Estimated by a model fitted to DFT

[ML-estimated r2SCAN+rVV10] RhSi(001) with a Co(0001) overlayer (remark: this method has passed no lab check, and failed one on pairs that react): work of separation = 3.45 J m⁻²
[ML-estimated r2SCAN+rVV10] SrZn2P2(0001) on a La2O2S(0001) substrate: work of separation = 1.57 J m⁻²